Surrogate-model predictions

{"compound": "monoclinic HfO2", "space_group": "P21/c", "system": "Ca on Hf's site next to Fe on Hf's site", "method": "estimated HSE06", "remark": "shallow levels aren't counted", "transition level above valence band (+1/0) [eV]": 0.54}
{"compound": "C54 TiSi2", "space_group": "Fddd", "system": "Si-vacancy-assisted migration of Si-site Al", "method": "estimated r²SCAN", "migration barrier [eV]": 1.13}
{"compound": "wurtzite GaN", "space_group": "P6_3mc", "system": "Li_Ga-Y_Ga", "method": "ML-predicted HSE06", "remark": "shallow levels aren't counted", "transition level above valence band (-1/-2) [eV]": 1.25}
{"compound": "rutile SnO2", "space_group": "P42/mnm", "system": "Be on Sn's site next to Nb on Sn's site", "method": "ML-estimated HSE06", "binding energy (positive if they attract) (between neutral defects) [eV]": 2.71}
{"compound": "TiO2", "space_group": "I41/amd", "system": "Te migration by the interstitial mechanism, anatase, charge +2", "method": "estimated r²SCAN", "migration barrier [eV]": 1.21}
{"compound": "A-type La2O3", "system": "N_O-Si_O", "method": "ML-HSE06", "remark": "shallow levels aren't counted", "transition level above valence band (-1/-3) [eV]": 4.1}
{"compound": "zincite (ZnO)", "system": "Sn_Zn-Ni_i", "method": "ML-HSE06", "remark": "shallow levels aren't counted", "transition level above valence band (+4/+3) [eV]": 0.12}
{"compound": "diamond cubic Si", "space_group": "Fd-3m", "system": "N_Si-Na_i", "method": "ML-predicted HSE06", "binding energy (positive if they attract) (N_Si(-1) + Na_i(+1) → N_Si–Na_i(0)) [eV]": 1.16}